| Crystal | Space group | Case | Theory | Remark | Result |
|---|---|---|---|---|---|
| orthorhombic ordered BeSe₀.₅S₀.₅ | Imm2 | - | ML-r²SCAN | - | optical dielectric constant 5.31 |
| triclinic Zn₄AsPO₉ | P1̄ | temperature: 300 | ML-r²SCAN | - | isotopically pure average lattice thermal conductivity at room temperature (r2SCAN, BTE) 2.31 W/m·K |
| cubic CaAgAsS₃ | P2₁3 | S_Ag | ML-r²SCAN+rVV10 with HSE06 band edges | further charges may be stable | transition level ε(0/-) measured from the VBM 1.20 eV |
| LaGaO3/NaTa0.5Sb0.5O3 on KNbO3(001) | - | - | an ML model of a dielectric-dependent hybrid with spin–orbit coupling | this method failed a lab check | hole barrier from LaGaO₃ into NaTa₀.₅Sb₀.₅O₃ 0.38 eV |
| Au(111)/BiOCl monolayer junction | - | - | ML-r²SCAN+rVV10 with HSE06 band edges | this method failed a lab check | n-SBH 0.13 eV |
| NbC(100)/Bi₂Te₃ monolayer junction | - | - | ML-r²SCAN+rVV10 | - | unrelaxed separation energy per unit area 0.61 J/m2 |
| TaMoGa | I4mm | - | ML-r²SCAN | - | electrical resistivity at 300 K 28.0 μΩ·cm |
| tetragonal Ti₂Ge | I4/mmm | pair of Ge_Ti and Ti_Ge antisite defects, charge: 0 | ML-r²SCAN | - | formation energy of a close antisite pair 3.32 eV |
| triclinic SiHgSe₂S₄ | P1̄ | - | ML-r²SCAN+U and HSE06 | - | static εr 9.7 |
| orthorhombic ScPt₂Al | Cmcm | - | ML-r²SCAN | - | plasma energy 4.33 eV |
| cubic Sr₂FePaSe₆ | Fm3̄m | - | ML-r²SCAN+U | - | effective hole mass 0.50 mₑ |
| interface between NiAl(110) and AlF₃(011̄2) | - | - | ML-r²SCAN+rVV10 with HSE06 band edges | - | n-SBH 2.06 eV |
| triclinic H₃₂C₂₈S₃N₁₀ | P1 | - | ML-r²SCAN+rVV10 | - | effective hole mass 11.5 mₑ |
| Cu(100)/SnO monolayer junction | - | - | ML-r²SCAN+rVV10 | - | unrelaxed separation energy per unit area 1.24 J/m2 |
| orthorhombic Na₅MnO₄ | Pmn2₁ | - | ML-r²SCAN+U | - | effective hole mass 18.7 mₑ |
| ScF₃(110)/AlInAs₂(001) [zincblende (100)] interface | - | - | ML-r²SCAN+rVV10 | this method failed a lab check | work per unit area to separate the interface into two free surfaces 0.43 J/m2 |